orthorhombic YF3(010)/cubic C(111) heterojunction, lattice match 2 by ML-r2SCAN+rVV10 with HSE06 band edges → band offset VBM(YF3) − VBM(C) -3.72 eV
orthorhombic NaAlF4(010)/rhombohedral MgTiO3(10-14) heterojunction by ML-r2SCAN+rVV10 with HSE06 band edges → band offset VBM(NaAlF4) − VBM(MgTiO3) -2.17 eV
amorphous Ti0.6Pr0.4O1.8–4H-SiC interface by ML-r2SCAN with hybrid band edges (remark: a learned potential made the glass; this method failed a lab check; 4f levels left out) → band offset CBM(Ti0.6Pr0.4O1.8) − CBM(4H-SiC) -0.17 eV
amorphous As64Ga17Si19 by an ML model of a learned potential → mass per unit volume 4.31 g/cm3
Ag(001) on YTaO4(010) (M′-fergusonite structure) by ML-r2SCAN+rVV10 with HSE06 band edges → n-type Schottky barrier height 1.03 eV
CsPdI3 (P63/mmc) by ML-r2SCAN+U+rVV10 → mh* 1.39 m_0
amorphous La0.9Pr0.1O1.5–4H-SiC interface by ML-r2SCAN with hybrid band edges (remark: a learned potential made the glass; this method failed a lab check; 4f levels left out) → band offset CBM(La0.9Pr0.1O1.5) − CBM(4H-SiC) 0.02 eV
1L MoS2/Pd(111) by ML-r2SCAN+rVV10 → unrelaxed work of separation W_sep 1.46 J m⁻²